Surrogate-model predictions

Compound	Symmetry	Case	Theory	Remark	Result
zinc(II) oxide (ZnO)	-	diffusion of interstitial ruthenium, q=+1	ML-predicted r2SCAN meta-GGA	-	migration barrier 0.8 eV
rutile stannic oxide	P4₂/mnm	defect pair of a magnesium dopant on a tin site and a fluorine dopant on an oxygen site (Mg_Sn–F_O)	surrogate HSE06 hybrid DFT	-	binding energy E_b ((F_O–Mg_Sn)⁻ formed from F_O⁺ + Mg_Sn²⁻, energy released on pairing) 1.47 eV
silicon (Si)	-	defect pair of an interstitial manganese atom and a substitutional carbon dopant (Mnᵢ–C_Si)	ML-estimated HSE06 hybrid DFT	shallow levels aren't counted	(2+/+) charge transition level above the VBM 0.25 eV
wurtzite GaN	P63mc	Cl on N's site next to interstitial O	ML-HSE06 hybrid DFT	-	binding energy E_b (neutral pair from neutral constituents, energy released on pairing) 3.36 eV